Machine-learning estimates, not calculations

4H-SiC (space group P63mc), interstitial Be next to interstitial H / ML-estimated HSE / binding energy of the complex (Fermi energy at the valence band edge, isolated defects minus complex) -0.65 eV
corundum (alumina), Zn$_{Al}$–K$_{i}$ / ML-HSE (remark: shallow levels aren't counted) / E(0/2-) - E$_{VBM}$ 7.83 eV
carbon (space group Fd$\bar{3}$m, cubic), P$_{C}$–N$_{i}$ / ML-estimated HSE / binding energy of the complex (P$_{C}^{+}$ + N$_{i}^{0}$ ⇌ (P$_{C}$–N$_{i}$)$^{+}$, isolated defects minus complex) 0.04 eV
gallium antimonide (space group F$\bar{4}$3m, cubic), Hf$_{i}$ migration, zinc-blende, charge state 0 / estimated r²SCAN / migration barrier 1.52 eV
cubic indium oxide, Mg$_{In}$–K$_{i}$ / ML-HSE / binding energy of the complex (Mg$_{In}^{-}$ + K$_{i}^{+}$ ⇌ (Mg$_{In}$–K$_{i}$)$^{0}$, isolated defects minus complex) 0.69 eV
cuprous oxide (space group Pn$\bar{3}$m, cubic), Ti$_{i}$ migration, cuprite, charge state +1 / ML-HSE / migration barrier 0.66 eV
alpha-quartz silica, Al$_{Si}$–Si$_{i}$ / ML-HSE / binding energy of the complex (Fermi energy at the valence band edge, isolated defects minus complex) 1.86 eV
zircon (ZrSiO$_4$), Be$_{Si}$–Li$_{Zr}$ / ML-predicted HSE (remark: shallow levels aren't counted) / E(4-/5-) - E$_{VBM}$ 3.07 eV
cubic aluminum arsenide, La$_{Al}$–S$_{As}$ / ML-predicted HSE / binding energy of the complex (Fermi energy at the conduction band edge, isolated defects minus complex) 0.51 eV
wurtzite gallium nitride (space group P6$_3$mc, hexagonal), Ga$_{i}$–Ga$_{i}$ / ML-predicted HSE / binding energy of the complex (Ga$_{i}^{+}$ + Ga$_{i}^{+}$ ⇌ (Ga$_{i}$–Ga$_{i}$)$^{2+}$, isolated defects minus complex) 0.58 eV
argutite (germanium dioxide), Be$_{Ge}$–V$_{Ge}$ / estimated HSE / binding energy of the complex (Be$_{Ge}^{-}$ + V$_{Ge}^{0}$ ⇌ (Be$_{Ge}$–V$_{Ge}$)$^{-}$, isolated defects minus complex) 1.21 eV
germanium (space group Fd$\bar{3}$m, cubic), Mn$_{i}$ migration, diamond-cubic, charge state +2 / ML-r²SCAN / migration barrier 0.48 eV
fluorite ceria, Si$_{O}$–V$_{Ce}$ / ML-estimated HSE / binding energy of the complex (Si$_{O}^{6+}$ + V$_{Ce}^{4-}$ ⇌ (Si$_{O}$–V$_{Ce}$)$^{2+}$, isolated defects minus complex) 5.88 eV
ZrO2 (space group P42/nmc), Sn migration by the interstitial mechanism, tetragonal, charge +2 / ML-estimated HSE / migration barrier 1.74 eV
ordered Hf$_{0.5}$Zr$_{0.5}$O$_2$ (space group Pc, monoclinic), K$_{Hf}$–Mg$_{Hf}$, an ordered alloy / ML-predicted HSE / binding energy of the complex (K$_{Hf}^{+}$ + Mg$_{Hf}^{0}$ ⇌ (K$_{Hf}$–Mg$_{Hf}$)$^{+}$, isolated defects minus complex) 1.76 eV
TiO2 (space group P42/mnm), Au migration by the interstitial mechanism, rutile, charge -1 / estimated r²SCAN / migration barrier 1.13 eV